Machine-learning estimates, not calculations

## Im-3m Nb(100)/P4_12_12 Ti5Si4(100)
estimated r2SCAN+rVV10 results
ideal work of separation (W_sep): 4.2 J m⁻²

## P6_3/mmc Er(0001)/P6/mmm ZrB2(0001)
estimated r2SCAN+rVV10 results
ideal work of separation (W_sep): 4.8 J m⁻²

## R3m GeTe(11-20)/C2/m AlNbO4(110)
estimated r2SCAN+rVV10 results
ideal work of separation (W_sep): 0.5 J m⁻²

## Cmc2_1 MoP2(010)/P6_3/mmc YSF(0001)
estimated r2SCAN+rVV10 results
remark: this method failed a lab check: work of separation
ideal work of separation (W_sep): 0.4 J m⁻²